# Approximate values from a learned model for real and hypothetical materials

According to ML-r²SCAN+U shifted to the HSE06 gap, Rh2Ni2O5 (Pnma) has an Abbe's number of 9.6.
According to ML-r²SCAN+U+rVV10 shifted to the HSE06 gap, HfBaBr3Cl3 (C2/c) has an Abbe's number of 24.2.
At the ML-r²SCAN shifted to the HSE06 gap level, Ag4InPaO6 (C2) shows an Abbe's number of 15.1.
At the ML-r²SCAN shifted to the HSE06 gap level, AlC6N9 (Cmcm) shows an Abbe's number of 30.9.
According to ML-r²SCAN+U shifted to the HSE06 gap, MgGaAlO4 (Imma) has an Abbe's number of 60.2.
At the ML-r²SCAN+rVV10 shifted to the HSE06 gap level, C11H8Br2 (P21) shows an Abbe's number of 14.7.
At the ML-r²SCAN+U shifted to the HSE06 gap level, ordered Sn1.5Si1.5CrO6 (P-1) shows an Abbe's number of 17.6.
At the ML-r²SCAN shifted to the HSE06 gap level, RhAg2Na2F7 (Pca21) shows an Abbe's number of 28.2.
According to ML-r²SCAN shifted to the HSE06 gap, RbGeClO6 (P312) has an Abbe's number of 57.7.
At the ML-r²SCAN+rVV10 shifted to the HSE06 gap level, Mo22H32NiO4P2S4 (P-1) shows an Abbe's number of 8.6.
At the ML-r²SCAN shifted to the HSE06 gap level, TaLi2SbO6 (Fm-3m) shows an Abbe's number of 36.5.
According to ML-r²SCAN shifted to the HSE06 gap, CdLi2Si2Te6 (Cc) has an Abbe's number of 7.6.
At the ML-r²SCAN+U+rVV10 shifted to the HSE06 gap level, In2Fe3Cl8 (C2/m) shows an Abbe's number of 19.4.
According to ML-r²SCAN+rVV10 shifted to the HSE06 gap, C6H2N2S2 (P-1) has an Abbe's number of 9.2.
According to ML-r²SCAN+rVV10 shifted to the HSE06 gap, BaV2F12 (P1) has an Abbe's number of 28.9.
At the ML-r²SCAN+rVV10 shifted to the HSE06 gap level, C16H13F6Cs5O (P1) shows an Abbe's number of 35.7.
According to ML-r²SCAN+rVV10 shifted to the HSE06 gap, BiMg2I (P3m1) has an Abbe's number of 7.2.
According to ML-r²SCAN shifted to the HSE06 gap, GaCu2ScSr2O7 (P-1) has an Abbe's number of 12.8.
At the ML-r²SCAN shifted to the HSE06 gap level, SnWO4 (tin tungstate) (I41/a) shows an Abbe's number of 14.5.
At the ML-r²SCAN+rVV10 shifted to the HSE06 gap level, Al2PbSe2S2 (Cccm) shows an Abbe's number of 10.7.
According to ML-r²SCAN shifted to the HSE06 gap, CsEu(MoO4)2 (R-3) has an Abbe's number of 31.1.
At the ML-r²SCAN shifted to the HSE06 gap level, BaZrV2O8 (P-3) shows an Abbe's number of 25.9.
At the ML-r²SCAN shifted to the HSE06 gap level, CaAg2ZrF8 (Pmmm) shows an Abbe's number of 61.0.
At the ML-r²SCAN shifted to the HSE06 gap level, Rb2MgFeH6 (P212121) shows an Abbe's number of 25.3.
At the ML-r²SCAN+rVV10 shifted to the HSE06 gap level, C10H12O2S4W (P-1) shows an Abbe's number of 7.7.
At the ML-r²SCAN+U shifted to the HSE06 gap level, MnSiO3 (manganese metasilicate) (P-1) shows an Abbe's number of 55.8.
According to ML-r²SCAN shifted to the HSE06 gap, TiLa2Cs2C3O12 (C2/c) has an Abbe's number of 36.8.
According to ML-r²SCAN shifted to the HSE06 gap, LaAl2FeO6 (P1) has an Abbe's number of 28.3.
At the ML-r²SCAN+rVV10 shifted to the HSE06 gap level, NaKSiS3 (C2/m) shows an Abbe's number of 24.8.
At the ML-r²SCAN+rVV10 shifted to the HSE06 gap level, Rb4BrCl3 (P21) shows an Abbe's number of 46.7.
At the ML-r²SCAN shifted to the HSE06 gap level, Ba2CaY3Al3O12 (Cmm2) shows an Abbe's number of 49.8.
At the ML-r²SCAN+rVV10 shifted to the HSE06 gap level, GeH2Se (Pnna) shows an Abbe's number of 15.7.